Machine-learning estimates for possibly hypothetical materials (not simulated directly):

[ML-r2SCAN+U shifted to the HSE06 gap] Pd3Ti4(PO4)6 (space group P-1): photon energy hν at the 10 per micron onset of direct absorption = 3.39 eV
[ML-r2SCAN+rVV10 shifted to the HSE06 gap] CaGa2Se4 (space group C2/m): photon energy hν at the 10 per micron onset of direct absorption = 3.48 eV